Estimates for ideal, clean interfaces

With surrogate r2SCAN+rVV10, we obtain for P63/mmc AuSn(10-10) on P4/mmm MnIr(110) a W_sep of 2.67 J/m2.

Calculations on orthorhombic BaPd(111)/CaCu5-type YCo5(10-10) with surrogate r2SCAN+rVV10 yield a W_sep of 2.84 J/m2.

Calculations on tetragonal Pd4Se(110)/tetragonal Ta2B(101) with surrogate r2SCAN+rVV10 yield a W_sep of 5.3 J/m2.

With surrogate r2SCAN+rVV10, we obtain for rhombohedral PdCoO2(0001)/cubic ZnS(111)A (remark: this method failed a lab check: work of separation) a W_sep of 2.18 J/m2.

With surrogate r2SCAN+rVV10, we obtain for orthorhombic CaAg(010)/cubic ScPd3(110) a W_sep of 2.89 J/m2.

With surrogate r2SCAN+rVV10, we obtain for tetragonal CdSnP2(101)/cubic CdS(110) a W_sep of 0.79 J/m2.

With surrogate r2SCAN+rVV10, we obtain for rhombohedral AlF3(01-12)/orthorhombic SrCaGe(100) a W_sep of 0.79 J/m2.

With surrogate r2SCAN+rVV10, we obtain for cubic ErSb(100)/hcp Tl(0001) a W_sep of 0.82 J/m2.